Machine-learning estimates, not calculations

surrogate DFT-HSE06 predicts that a vanadium interstitial adjacent to a vacant oxygen site in rutile (TiO2) has a binding energy (positive if they attract) (v_O(+2) + vanadium_i(+2) → v_O–vanadium_i(+4)) of 0.15 eV.

ML-DFT-HSE06 predicts that a lithium–tellurium defect pair (Li(i)–Te(O)) in alpha-quartz SiO2 has a binding energy (positive if they attract) (between neutral defects) of 1.53 eV.

surrogate DFT-r2SCAN predicts that Va(C)-mediated I(C) diffusion in C in Fd-3m (diamond-cubic, charge state 0) has a migration barrier of 9.78 eV.

surrogate DFT-HSE06 predicts that Fe on Zr's site next to interstitial K in HfZrO4 in Pc (an ordered alloy) (remark: shallow levels aren't counted) has a transition level above valence band (+1/0) of 0.97 eV.

surrogate DFT-HSE06 predicts that a manganese–nickel defect pair (Mn(i)–Ni(Zr)) in zircon-type ZrSiO4 (remark: shallow levels aren't counted) has a transition level above valence band (+3/+2) of 0.76 eV.

estimated DFT-HSE06 gives Ga migration by the interstitial mechanism in ZnS in F-43m (zinc-blende, charge +3) a migration barrier of 1.38 eV.

ML-estimated DFT-HSE06 gives an yttrium–silver defect pair (Y(Si)–Ag(Si)) in hafnon (HfSiO4) a binding energy (positive if they attract) (Ag_Si(0) + Y_Si(0) → Ag_Si–Y_Si(0)) of 0.65 eV.

ML-predicted DFT-HSE06 gives a zirconium–carbon defect pair (Zr(Si)–C(N)) in beta-Si3N4 (remark: shallow levels aren't counted) a transition level above valence band (+1/0) of 1.27 eV.

ML-estimated DFT-HSE06 predicts that a hydrogen–iodine defect pair (H(i)–I(O)) in monoclinic HfO2 in P2_1/c has a binding energy (positive if they attract) (I_O(+1) + H_i(+1) → I_O–H_i(+2)) of 0.15 eV.

ML-predicted DFT-HSE06 predicts that a zinc–chlorine defect pair (Zn(Ga)–Cl(As)) in ZB GaAs (remark: shallow levels aren't counted) has a transition level above valence band (+1/-1) of 1.28 eV.

estimated DFT-HSE06 gives an oxygen–gallium defect pair (O(i)–Ga(N)) in 2H-AlN a binding energy (positive if they attract) (Ga_N(+1) + O_i(0) → Ga_N–O_i(+1)) of 2.1 eV.

ML-estimated DFT-HSE06 gives Va(C)-mediated Bi(C) diffusion in SiC in F-43m (3C, charge state -1) a migration barrier of 5.84 eV.

estimated DFT-HSE06 gives a sulfur–indium defect pair (S(O)–In(O)) in InGaZnO4 in P2/m (ordered alloy structure) a binding energy (positive if they attract) (In_O(-1) + S_O(0) → In_O–S_O(-1)) of 0.69 eV.

ML-predicted DFT-HSE06 predicts that a fluorine–beryllium defect pair (F(i)–Be(i)) in cubic In2O3 has a binding energy (positive if they attract) (Be_i(+2) + F_i(-1) → Be_i–F_i(+1)) of 1.24 eV.

ML-estimated DFT-HSE06 gives a molybdenum–carbon defect pair (Mo(Al)–C(Al)) in theta-Al2O3 a binding energy (positive if they attract) (C_Al(+1) + Mo_Al(+2) → C_Al–Mo_Al(+3)) of -0.09 eV.

ML-DFT-HSE06 gives a strontium–strontium defect pair (Sr(Ge)–Sr(Ge)) in rutile GeO2 a binding energy (positive if they attract) (Fermi level at mid-gap) of 0 eV.

ML-DFT-HSE06 predicts that Cl migration by the interstitial mechanism in Y2O3 in Ia-3 (bixbyite, charge -1) has a migration barrier of 1.64 eV.

ML-predicted DFT-HSE06 predicts that Sn migration by the interstitial mechanism in MgO in Fm-3m (rock-salt, charge 0) has a migration barrier of 0.64 eV.

ML-estimated DFT-HSE06 predicts that a nickel–vacancy defect pair (Ni(i)–Va(Si)) in diamond cubic Si in Fd-3m has a binding energy (positive if they attract) (v_Si(-1) + Ni_i(0) → v_Si–Ni_i(-1)) of 1.48 eV.

estimated DFT-HSE06 gives Fe on Ga's site next to Te on N's site in wurtzite GaN in P63mc a binding energy (positive if they attract) (Fe_Ga(0) + Te_N(+1) → Fe_Ga–Te_N(+1)) of 0.32 eV.

ML-DFT-HSE06 gives a vacancy of Cd next to interstitial Cr in zinc-blende CdTe in F-43m (remark: shallow levels aren't counted) a transition level above valence band (+2/+1) of 0.06 eV.

ML-predicted DFT-HSE06 gives interstitial Cu next to interstitial vanadium (V, which isn't a vacancy) in β-Ga2O3 in C2/m a binding energy (positive if they attract) (between neutral defects) of 0.74 eV.

estimated DFT-HSE06 predicts that Va(O)-mediated Cl(O) diffusion in La2O3 in P-3m1 (hexagonal, charge state +3) has a migration barrier of 1.23 eV.

estimated DFT-r2SCAN gives Va(Zn)-mediated Mo(Zn) diffusion in ZnTe in F-43m (zinc-blende, charge state -1) a migration barrier of 1.59 eV.